Surrogate-model predictions

Al(001) on top of α-cristobalite-type SiO$_{2}$(101)
functional: ML-r2SCAN+rVV10
remark: this method failed a lab check: a work of adhesion's change between two substrates
work of separation W$_{sep}$: 0.2 J m-2

KF(100)/Rb$_{2}$Se(110)
functional: ML-r2SCAN+rVV10
work of separation W$_{sep}$: 0.2 J m-2

monoclinic ZrO$_{2}$(110)/Sb$_{2}$Te$_{2}$Se(0001)
functional: ML-r2SCAN+rVV10
work of separation W$_{sep}$: 0.5 J m-2

NaI(100)/LiF(100)
functional: ML-r2SCAN+rVV10
work of separation W$_{sep}$: 0.2 J m-2

YPt$_{2}$(110)/MoSi$_{2}$(001)
functional: ML-r2SCAN+rVV10
work of separation W$_{sep}$: 3.7 J m-2

SiO$_{2}$(110) [I$\bar{4}$2d]/t-ZrO$_{2}$(001)
functional: ML-r2SCAN+rVV10
work of separation W$_{sep}$: 2.8 J m-2

K(110) on top of MgO(001)
functional: ML-r2SCAN+rVV10
remark: this method failed a lab check: a work of adhesion's change between two substrates
work of separation W$_{sep}$: 0.2 J m-2

Ag(111) on top of Al-ended AlB$_{2}$(0001)
functional: ML-r2SCAN+rVV10
remark: this method has passed no lab check, and failed one on pairs that react
work of separation W$_{sep}$: 2.2 J m-2

Pd(111)/Ag$_{2}$GeO$_{3}$(010)
functional: ML-r2SCAN+rVV10
remark: this method failed a lab check: work of separation
work of separation W$_{sep}$: 1.8 J m-2

Sr(001) on top of LaPO$_{4}$(001)
functional: ML-r2SCAN+rVV10
remark: this method failed a lab check: a work of adhesion's change between two substrates
work of separation W$_{sep}$: 0.9 J m-2

Ti$_{3}$SiC$_{2}$(0001)/MgB$_{2}$(0001)
functional: ML-r2SCAN+rVV10
work of separation W$_{sep}$: 8.2 J m-2

P63/mmc ZrNi3(10-10) on Cmcm ZrSi2(010)
functional: ML-r2SCAN+rVV10
work of separation W$_{sep}$: 4.9 J m-2

NbIr(101)/Sr$_{3}$SnO(110)
functional: ML-r2SCAN+rVV10
work of separation W$_{sep}$: 1.4 J m-2

PtSe$_{2}$(0001)/CaIr$_{2}$P$_{2}$(0001)
functional: ML-r2SCAN+rVV10
remark: this method failed a lab check: work of separation
work of separation W$_{sep}$: 1.1 J m-2

P4/mmm MnPt(001) on Fm-3m ThN(100)
functional: ML-r2SCAN+rVV10
work of separation W$_{sep}$: 2.7 J m-2

Bi$_{2}$Ir$_{2}$O$_{7}$(111)/NaO(0001)
functional: ML-r2SCAN+rVV10
remark: this method failed a lab check: work of separation
work of separation W$_{sep}$: 1.1 J m-2

P4/nmm Ta2Se(001) on Cmce KO(111)
functional: ML-r2SCAN+rVV10
remark: this method failed a lab check: work of separation
work of separation W$_{sep}$: 0.3 J m-2

SrMg(100)/Nb$_{3}$B$_{4}$(001)
functional: ML-r2SCAN+rVV10
work of separation W$_{sep}$: 2.5 J m-2

CsS(011)/TlI(010)
functional: ML-r2SCAN+rVV10
work of separation W$_{sep}$: 0.2 J m-2